Compound	Space group	System	Method	Remark	Result
(010)-oriented Li3ScAl2C3 surface	Imm2, orthorhombic	-	ML-DFT (r2SCAN)	-	ionization potential 3.03 eV
crystalline WAlC2/amorphous SiO2 gate stack	-	-	ML-DFT (r2SCAN)	a learned potential made the glass; this method failed a lab check	effective work function (EWF) 4.13 eV
Sr7Np2SiH2O13	P1, triclinic	-	ML-DFT (r2SCAN)	-	E_f -3.00 eV/atom
C12H18O2	P-1, triclinic	neutral O-site vacancy (V(O)), O-rich	ML-DFT (r2SCAN)	-	formation enthalpy 3.05 eV
KZn2InFe4Se10	C2/c, monoclinic	-	ML-hybrid DFT (HSE06)	-	estimated bandgap energy 1.74 eV
Pd6AuIn5	P-3	(10-11) surface	ML-DFT (r2SCAN)	-	work function Φ 4.42 eV
LaCuTeS	P21/c, monoclinic	F replacing Te (F(Te))	ML-hybrid DFT (HSE06)	further charges may be stable	(0/+) defect level above the top of the valence band 1.05 eV
Sc3Zr3RuTe2	P-62m, hexagonal	-	ML-DFT (r2SCAN)	-	Drude plasma frequency 2.60 eV
Pt3Zr on amorphous ZrO2 with 4.5 O/nm² between them	-	-	ML-DFT (r2SCAN)	a learned potential made the glass	unrelaxed W_sep 3.98 J/m2
SrCaTa3NbSi8O28	P1	-	ML-DFT (r2SCAN)	-	valence-band hole effective mass 9.3 m_e
a-Fe0.53Co0.35B0.12	-	-	ML-DFT (r2SCAN)	a learned potential made the glass	density (d) 7.88 g/cm³
Ag5Au3Si2	Imma, orthorhombic	-	ML-DFT (r2SCAN)	-	compression modulus 110 GPa
ZnTi4O8	F-43m, cubic	-	ML-DFT (r2SCAN)	-	compression modulus 160 GPa
ordered Mg0.25Zn0.125Cd0.5Hg0.125Se	I-4, tetragonal	Al replacing Mg (Al(Mg))	ML-hybrid DFT (HSE06)	further charges may be stable	(0/+) defect level above the top of the valence band 1.87 eV
(010)-oriented Si2S surface	Cmcm, orthorhombic	-	ML-r2SCAN+rVV10	-	ionization potential 5.03 eV
WSe2	P63/mmc	Co on W's site	an ML model of the study of a defect (r2SCAN+rVV10, against HSE06's band edges)	further charges may be stable	defect formation energy (DFE) with EF at the center of the band gap, under defect-favoring growth conditions 2.20 eV
BaS	Fm-3m	F on S's site	ML-hybrid DFT (HSE06)	further charges may be stable	acceptor ionization energy (−/0) 3.46 eV
Li3As(0001) (P63/mmc) deposited on ScCl3(0001) (R-3)	-	-	ML-r2SCAN+rVV10	this method failed a lab check	work per unit area to separate the interface into two free surfaces 0.34 J/m2
InS	Pnnm, orthorhombic	Sn replacing In (Sn(In))	an ML model of the study of a defect (r2SCAN, against HSE06's band edges)	further charges may be stable	defect formation energy (DFE) with EF at the center of the band gap, under defect-favoring growth conditions 0.27 eV
Hf15SiO32	I-42m, tetragonal	Si-site vacancy (V(Si))	ML-r2SCAN with HSE06 band edges	further charges may be stable	acceptor ionization energy (−/0) 1.89 eV
Y6SeO12	R-3, rhombohedral	F replacing O (F(O))	ML-hybrid DFT (HSE06)	further charges may be stable	(0/+) defect level above the top of the valence band 2.64 eV
(13-3)-oriented AgSrGaTe3 surface	Cc, monoclinic	-	ML-DFT (r2SCAN)	-	surface energy 0.31 J/m2
TaCoP	Pnma, orthorhombic	-	ML-DFT (r2SCAN)	-	ρ(300 K) 93 μΩ cm
LiAuO	P63/mmc, hexagonal	-	ML-HSEsol	-	estimated bandgap energy 0.82 eV